| Compound | Space group | System | Functional | Remark | Result |
|---|---|---|---|---|---|
| P31c Si3N4(10-10) on Pm-3m TlBr(110), fit 2 | - | - | ML-r²SCAN+rVV10 | this method failed a lab check | work per unit area to separate the interface into two free surfaces 1.23 J/m² |
| orthorhombic Ba1 Li2 Se2 Si1 Te2 | Fmm2, #42 | P atom occupying a Si lattice site | ML-r²SCAN+rVV10 with HSE06 band edges | further charges may be stable | (-/0) defect level above the top of the valence band 1.40 eV |
| orthorhombic ordered CsAsSe0.5S0.5 | Amm2, #38 | - | ML-r²SCAN+rVV10 | - | predicted bandgap energy 1.41 eV |
| monoclinic O6 Se2 Te1 | P2_1/c, #14 | O vacancy | ML-DFT-HSE06 | further charges may be stable | (-/0) defect level above the top of the valence band 2.02 eV |
| orthorhombic Cd4 O1 Te3 | Pmn2_1, #31 | Te self-interstitial, growth conditions giving the lowest defect formation energy | ML-r²SCAN+rVV10 with HSE06 band edges | further charges may be stable | formation energy (E_F = E_g/2) 1.40 eV |
| K2Rb3H5Cl5F5 | Ima2 | - | ML-r²SCAN+rVV10 | - | effective mass of holes 7.1 m_0 |
| rhombohedral Au2 Bi5 Hg4 In4 Sr7 | R3m, #160 | - | ML-r²SCAN+rVV10 | - | bulk modulus K 42.1 GPa |
| triclinic C2H14F2Fe2Sb2O10S2 | P-1, #2 | - | ML-r²SCAN+U+rVV10 | without LO-TO splitting | ω_max(Γ) 3775 1/cm |
| cubic Cs3 I4 Ir4 Os3 | Fm-3m, #225 | - | ML-r²SCAN+rVV10 | without LO-TO splitting | ω_max(Γ) 259 1/cm |
| orthorhombic Ga2 Mg1 Zn10 | Fmmm, #69 | - | ML-DFT-PBEsol | - | E_form 0.00 eV per atom |
| FeAs in bilayer form | - | - | ML-r²SCAN+rVV10 | this method failed a lab check | energy per unit area required to separate the layers 0.407 J/m² |
| junction between β-Al0.25In0.25Ga1.5O3 and β-AlGaO3, pseudomorphic on β-In0.25Ga1.75O3(010) | - | - | an ML model of a dielectric-dependent hybrid+SOC | this method failed a lab check | E_c(β-AlGaO3) - E_c(β-Al0.25In0.25Ga1.5O3) 1.00 eV |
| hexagonal CdTe (cadmium(II) telluride) | P6_422, #181 | Tb atom occupying a Cd lattice site, growth conditions giving the lowest defect formation energy | ML-r²SCAN+rVV10 with HSE06 band edges | further charges may be stable | formation energy (E_F = E_g/2) 0.57 eV |
| rhombohedral K1 Te2 Yb1 (0001) surface | R-3m, #166 | - | ML-r²SCAN+rVV10 | - | WF 1.97 eV |
| cubic Cd1 Gd2 Se4 | Fd-3m, #227 | - | ML-DFT-HSE06 | - | predicted bandgap energy 1.37 eV |
| C8H5Cl2NO | P21/c | - | ML-r²SCAN+rVV10 | without LO-TO splitting | ω_max(Γ) 3144 1/cm |
| triclinic Ag23 As7 C1 Cd1 S32 | P1, #1 | - | ML-DFT-r2SCAN | - | bulk modulus K 43.1 GPa |
| monoclinic O8 Si3 Sr2 | P2_1/c, #14 | - | ML-DFT-r2SCAN | - | bulk modulus K 69 GPa |
| a-ZrO2-SiO2 (29 mol% SiO2, balance ZrO2) | - | - | ML-DFT-HSE06 | a learned potential made the glass | predicted energy gap including band tails 5.02 eV |
| Mg2OsSn2 | C2/m | - | ML-DFT-r2SCAN | - | predicted bandgap energy 0.00 eV |
| triclinic C4 Cl4 N3 Nb9 O22 | P-1, #2 | - | ML-r²SCAN+rVV10 | - | shear elastic modulus 24.9 GPa |
| orthorhombic CrO3 (chromic anhydride) | Pnma, #62 | at a temperature of 300 K | ML-r²SCAN+rVV10 | - | phonon thermal conductivity of the isotopically pure crystal 4.1 W/m-K |
| tetragonal Mg1 Mn2 O6 | P4_2/mnm, #136 | - | ML-DFT-r2SCAN | - | predicted bandgap energy 0.00 eV |
| tetragonal ordered Mg0.5Hg0.5GeAs2 | I-4, #82 | pair of Hg_Mg and Mg_Hg antisite defects, charge: 0 | ML-r²SCAN+rVV10 | - | E_f (close antisite pair) 0.00 eV |